Machine-learning estimates, not calculations

Formula & Method & Remark & Work of separation [J/m2] \\
\hline
Fm-3m TiN(100) on Pm-3m ScPd3(100) & surrogate r2SCAN+rVV10 & - & 2.17 \\
Sc$_2$C(0001) on top of SiO$_2$(101) (I$\bar{4}$2d) & surrogate r2SCAN+rVV10 & this method failed a lab check: work of separation & 3.11 \\
Ca(001) coating on Ta-terminated tungsten carbide-type TaN(10$\bar{1}$2) & surrogate r2SCAN+rVV10 & this method has passed no lab check, and failed one on pairs that react & 2.29 \\
ScGe(111) on top of NaCl(100) & surrogate r2SCAN+rVV10 & this method failed a lab check: work of separation & 0.28 \\
DyH$_2$(110) on top of BaBiO$_3$(10$\bar{1}$) & surrogate r2SCAN+rVV10 & this method failed a lab check: work of separation & 2.83 \\
Y(0001) on BaF2(111) (fluorite structure) & surrogate r2SCAN+rVV10 & this method failed a lab check: a work of adhesion's change between two substrates & 0.85 \\
Ag$_2$F(10$\bar{1}$0) on top of GaAs(100) & surrogate r2SCAN+rVV10 & this method failed a lab check: work of separation & 1.8 \\
P-6m2 LiPd(10-11) on Pm-3m ScRh3(111) & surrogate r2SCAN+rVV10 & - & 3 \\
TmIn$_3$(100) on top of Ir$_2$P(100) & surrogate r2SCAN+rVV10 & - & 4.05 \\
Ti$_2$N(110) on top of Ta$_2$O$_5$(100) & surrogate r2SCAN+rVV10 & this method failed a lab check: work of separation & 2.86 \\
Ce(111) coating on Ta-terminated tungsten carbide-type TaN(10$\bar{1}$2) & surrogate r2SCAN+rVV10 & this method has passed no lab check, and failed one on pairs that react & 3.2 \\
NdSe(100) on top of TiW(100) [bcc (100)] & surrogate r2SCAN+rVV10 & - & 1.93 \\